Neural-network predictions for materials that may not exist (not simulated directly).

| Compound | Space group | Method | Plasma frequency [eV] |
|---|---|---|---|
| Zr2Pt2Zn3 | #12 | ML-r2SCAN | 3.84 |
| NdMn2Si2 | #139 | ML-r2SCAN | 2.28 |
| ScHf2N | #71 | ML-r2SCAN | 3.63 |
| Ti2Fe3Cd | #194 | ML-r2SCAN | 2.76 |
| Co2ZrSn | #194 | ML-r2SCAN | 2.13 |
| LiMg3BiAu3 | #166 | ML-r2SCAN | 5.26 |
| Y5SbSe3 | #12 | ML-r2SCAN+rVV10 | 2.32 |
| V2Ni4GeN | #164 | ML-r2SCAN | 3.00 |